Properties predicted by machine learning:

We ran an ML model of a learned potential on amorphous As14Te86 and found that its density is 5.75 g/cm³.